Rough figures, taken from calculations and perturbed at random

Within approximate HSE06, mobile interstitial P [-1] in fluorite CaF2 is found to have a diffusion barrier (within the (1 1 1) plane) of 0.22 eV.
Within approximate HSE06, a vacancy on the O site beside Si in place of one Sc atom in cubic Sc2O3 (Ia-3) is found to have a binding energy for Si_Sc(+1) + v_O(0) → Si_Sc–v_O(+1) of 0.25 eV.
Within approximate HSE06, a complex of S at a C site and a C atom at an interstitial site in 4H-SiC (P63mc) (remark: S_C–C_i(0) has rearranged away from the named sites) is found to have a +1/0 ionization level above the VBM of 1.11 eV.
Within approximate HSE06, the first-neighbour pair formed by the V_O defect and a single Sc atom replacing Hf in HfZrO4 (Pc) (an ordered alloy) is found to have a ε(-2/-3) above the valence band maximum of 5.83 eV.